Estimated by a model fitted to DFT

With surrogate r2SCAN+rVV10, we obtain for a film of Mg(10-10) on NiGe(101) a work of separation of 2.2 J/m².
Calculations on a film of BaHCl(001) on LiCl(100) with surrogate r2SCAN+rVV10 yield a work of separation of 0.3 J/m².
Calculations on a film of ScCl<sub>3</sub>(0001) on NaI(100) with surrogate r2SCAN+rVV10 yield a work of separation of 0.2 J/m².
Calculations on P63/mmc NbSe2(0001) on P3121 IrGe4(0001) with surrogate r2SCAN+rVV10 yield a work of separation of 1.3 J/m².
With surrogate r2SCAN+rVV10, we obtain for a Sn(100) coating on Mn5Si3-type Ti<sub>5</sub>Si<sub>3</sub>(10−10) (remark: this method has passed no lab check, and failed one on pairs that react) a work of separation of 2 J/m².
With surrogate r2SCAN+rVV10, we obtain for a film of ZnGa<sub>2</sub>O<sub>4</sub>(111) on ZnCl<sub>2</sub>(110) a work of separation of 1.5 J/m².
With surrogate r2SCAN+rVV10, we obtain for P63/mmc Tl(10-11) on Pnma FeB(110) a work of separation of 1.3 J/m².
Calculations on Rh(001) on CaZrO3(001) (orthorhombic perovskite structure) with surrogate r2SCAN+rVV10 (remark: this method failed a lab check: a work of adhesion's change between two substrates) yield a work of separation of 1.7 J/m².
With surrogate r2SCAN+rVV10, we obtain for a film of TiRu(110) on ScPtSb(110) (remark: this method failed a lab check: work of separation) a work of separation of 3.8 J/m².
Calculations on CuZn(110) on Al2O3(01−12) (corundum structure) with surrogate r2SCAN+rVV10 (remark: this method failed a lab check: a work of adhesion's change between two substrates) yield a work of separation of 1 J/m².
Calculations on a film of FeNi<sub>3</sub>(110) on PdCoO<sub>2</sub>(01-12) with surrogate r2SCAN+rVV10 yield a work of separation of 2.9 J/m².
Calculations on a film of AlNbO<sub>4</sub>(001) on Ag<sub>2</sub>ZnSnS<sub>4</sub>(110) with surrogate r2SCAN+rVV10 yield a work of separation of 0.5 J/m².
Calculations on a film of CoSi<sub>2</sub>(111) on Rh(111) with surrogate r2SCAN+rVV10 yield a work of separation of 4.5 J/m².
Calculations on K(110) on MoB(112) (α-MoB structure) with surrogate r2SCAN+rVV10 (remark: this method has passed no lab check, and failed one on pairs that react) yield a work of separation of 1.2 J/m².
With surrogate r2SCAN+rVV10, we obtain for I4/mmm La2BiO2(101) on Im-3m W(111) a work of separation of 2.5 J/m².
Calculations on a film of YOF(01-12) on MoO<sub>3</sub>(100) with surrogate r2SCAN+rVV10 yield a work of separation of 0.2 J/m².